# Estimates from a network trained on simulations for known or invented materials (not calculations)

With ML-r2SCAN+rVV10 with HSE06 band edges, we obtain for a film of Au(111) on Nb2O5(111) an electron injection barrier of 0.96 eV.
Calculations on InZnWSnOx glass (In:Zn:W:Sn = 42:25:17:16) with ML-r2SCAN+rVV10 (remark: a learned potential made the glass) yield a Young's modulus of elasticity of 94 GPa.
With ML-DD-RSH-CAM, we obtain for oxygen replacing nitrogen (O_N) in N3Sr2V (C2/c) (remark: further charges may be stable) a (+/0) defect level above the top of the valence band of 2.16 eV.
With ML-DFT-HSE06, we obtain for amorphous Ge18Al14S33Se35 (remark: a learned potential made the glass) an estimated bandgap without tail states of 2.61 eV.